Output of a DFT surrogate (not first-principles results)

ML-r2SCAN meta-GGA gives As and Ga on each other's sites in Ga8As7Sb [F-43m] (charge: 0) an energy to exchange two nearby atoms of 2.91 eV.
ML-r2SCAN meta-GGA gives Nb and N on each other's sites in Nb2BN [Cmcm] (charge: 0) an energy to exchange two nearby atoms of 9.89 eV.
ML-r2SCAN meta-GGA predicts that Rh and Au on each other's sites in Ba8Rh2Au [C2/m] (charge: 0) has an energy to exchange two nearby atoms of 0.06 eV.
ML-r2SCAN meta-GGA gives Ag and Cu on each other's sites in AgCuZr2O4 [P-6m2] (charge: 0) an energy to exchange two nearby atoms of 0.19 eV.
ML-r2SCAN meta-GGA predicts that Cd and Sn on each other's sites in Sn2CdGeTe4 [I-42m] (charge: 0) has an energy to exchange two nearby atoms of -0.13 eV.
ML-r2SCAN+rVV10 predicts that Te and Y on each other's sites in yttrium monotelluride [Fm-3m] (charge: 0) has an energy to exchange two nearby atoms of 6.33 eV.
ML-r2SCAN meta-GGA predicts that S and Ni on each other's sites in Ni2S [Cmc21] (charge: 0) has an energy to exchange two nearby atoms of 3.42 eV.
ML-r2SCAN meta-GGA predicts that Nb and Ir on each other's sites in NbCo2Ir [Cmcm] (charge: 0) has an energy to exchange two nearby atoms of 1.53 eV.
ML-r2SCAN meta-GGA predicts that Al and B on each other's sites in ScRu2Al2B [P4/mmm] (charge: 0) has an energy to exchange two nearby atoms of 2.46 eV.
ML-r2SCAN meta-GGA predicts that As and Cr on each other's sites in Cr4As3 [Cm] (charge: 0) has an energy to exchange two nearby atoms of 3.11 eV.
ML-r2SCAN meta-GGA predicts that Ga and N on each other's sites in gallium nitride [Fm-3m] (charge: 0) has an energy to exchange two nearby atoms of 10.09 eV.
ML-r2SCAN meta-GGA predicts that In and Ca on each other's sites in double perovskite Ca2InSbO6 (charge: 0) has an energy to exchange two nearby atoms of 1.40 eV.
ML-r2SCAN meta-GGA gives Cr and Zr on each other's sites in ZrCr2AlO2 [P63/mmc] (charge: 0) an energy to exchange two nearby atoms of 2.37 eV.
ML-r2SCAN meta-GGA predicts that La and Rh on each other's sites in La4NiRh2 [Fdd2] (charge: 0) has an energy to exchange two nearby atoms of 2.71 eV.
ML-r2SCAN meta-GGA predicts that Al and Hf on each other's sites in Hf2Al4C5 [R-3m] (charge: 0) has an energy to exchange two nearby atoms of 3.07 eV.
ML-r2SCAN meta-GGA predicts that O and S on each other's sites in CuSO3 [Pnma] (charge: 0) has an energy to exchange two nearby atoms of 5.70 eV.
ML-r2SCAN meta-GGA predicts that Ge and Mn on each other's sites in Ti6MnGe [R-3m] (charge: 0) has an energy to exchange two nearby atoms of 0.27 eV.
ML-r2SCAN meta-GGA predicts that Mn and Rh on each other's sites in Ti4MnRh3 [P4/mmm] (charge: 0) has an energy to exchange two nearby atoms of -0.15 eV.
ML-r2SCAN meta-GGA gives Li and Mg on each other's sites in Li2MgSiS4 [Pmn21] (charge: 0) an energy to exchange two nearby atoms of 0.58 eV.
ML-r2SCAN meta-GGA predicts that C and N on each other's sites in C10H13N3O7 [Pmna] (charge: 0) has an energy to exchange two nearby atoms of 1.27 eV.
ML-r2SCAN meta-GGA gives Nb and N on each other's sites in NbPN3 [Amm2] (charge: 0) an energy to exchange two nearby atoms of 8.06 eV.
ML-r2SCAN meta-GGA predicts that H and U on each other's sites in H6UO6 [Cc] (charge: 0) has an energy to exchange two nearby atoms of 5.07 eV.
ML-r2SCAN meta-GGA gives Ca and Ga on each other's sites in CaGaAg [P4/nmm] (charge: 0) an energy to exchange two nearby atoms of 1.87 eV.
ML-r2SCAN meta-GGA gives S and Te on each other's sites in In2Te2S [C2/m] (charge: 0) an energy to exchange two nearby atoms of -0.07 eV.